Estimates for ideal, clean interfaces

estimated r²SCAN+rVV10 gives TiB(101) (Pnma) grown on Nb$_2$C(201) (Pnma) a W$_{sep}$ of 6.52 J/m².

estimated r²SCAN+rVV10 gives NbPd$_3$(112) (I4/mmm) grown on Li$_2$PdO$_2$(011) (Immm) (remark: this method failed a lab check: work of separation) a W$_{sep}$ of 1.77 J/m².

estimated r²SCAN+rVV10 predicts that YSi$_2$(001) (I4$_1$/amd) grown on Ir$_3$Si(001) (I4/mcm) has a W$_{sep}$ of 4.68 J/m².

estimated r²SCAN+rVV10 predicts that Ra(110) (Im$\bar{3}$m) grown on Ag(100) (Fm$\bar{3}$m) has a W$_{sep}$ of 1.39 J/m².

estimated r²SCAN+rVV10 gives SmRh(100) (Pm$\bar{3}$m) grown on HfZrO$_4$(001) (P2$_1$) [ferroelectric hafnia (100)] (remark: this method failed a lab check: work of separation) a W$_{sep}$ of 2.49 J/m².

estimated r²SCAN+rVV10 predicts that a Rh(001)/InTaO$_4$(010) stack (remark: this method failed a lab check: a work of adhesion's change between two substrates) has a W$_{sep}$ of 1.8 J/m².

estimated r²SCAN+rVV10 predicts that P21212 Pd7Se4(100) on R-3 ZnSnF6(01-12) (remark: this method failed a lab check: work of separation) has a W$_{sep}$ of 0.56 J/m².

estimated r²SCAN+rVV10 predicts that Nb$_2$Se(100) (C2/m) grown on Fe(110) (Im$\bar{3}$m) has a W$_{sep}$ of 3.02 J/m².

estimated r²SCAN+rVV10 predicts that P63/mmc PtSn(10-10) on P-62m Pt2Ge(10-10) has a W$_{sep}$ of 2.25 J/m².

estimated r²SCAN+rVV10 predicts that Sn(100) (I4$_1$/amd) grown on BaZnO$_2$(01$\bar{1}$2) (P3$_1$21) (remark: this method failed a lab check: work of separation) has a W$_{sep}$ of 0.96 J/m².

estimated r²SCAN+rVV10 predicts that TbZn(110) (Pm$\bar{3}$m) grown on VN(100) (Fm$\bar{3}$m) has a W$_{sep}$ of 2.43 J/m².

estimated r²SCAN+rVV10 predicts that Ti$_3$Al(0001) (P6$_3$/mmc) grown on ZrS$_2$(0001) (P$\bar{3}$m1) (remark: this method failed a lab check: work of separation) has a W$_{sep}$ of 2.14 J/m².